A fitted model's guesses (not simulated directly)

ML-r2SCAN+rVV10 with HSE06 band edges predicts that a hexagonal Co(0001)/Bi2Te2Se(0001) stack (remark: this method failed a lab check) has a Schottky barrier Φ_n of -0.83 eV. ML-r2SCAN+rVV10 with HSE06 band edges gives P63/mcm Sc5Ge3(0001) on P41212 MgAs4(101) (remark: this method failed a lab check) a Schottky barrier Φ_n of 0.56 eV. ML-r2SCAN+rVV10 with HSE06 band edges predicts that a Mg(10-11)/ScVO4(101) stack (remark: this method failed a lab check) has a Schottky barrier Φ_n of 0.24 eV. ML-r2SCAN+rVV10 with HSE06 band edges predicts that P63/mmc NbSe2(0001) on R3c BaB2O4(11-20) (remark: this method failed a lab check) has a Schottky barrier Φ_n of 4.97 eV. ML-r2SCAN+rVV10 with HSE06 band edges predicts that a ScSe(100)/zinc-blende BN(110) stack, coincidence cell 3 (remark: this method failed a lab check) has a Schottky barrier Φ_n of 1.99 eV. ML-r2SCAN+rVV10 with HSE06 band edges gives a CuAl2(110)/MgGeN2(100) stack (remark: this method failed a lab check) a Schottky barrier Φ_n of 1.68 eV. ML-r2SCAN+rVV10 with HSE06 band edges predicts that a Cu(111)/CdZnTe2(100) [zincblende (110)] stack (remark: this method failed a lab check) has a Schottky barrier Φ_n of 0.54 eV. ML-r2SCAN+rVV10 with HSE06 band edges gives a Pt3Te4(0001)/Bi2Te3(0001) stack (remark: this method failed a lab check) a Schottky barrier Φ_n of -0.51 eV.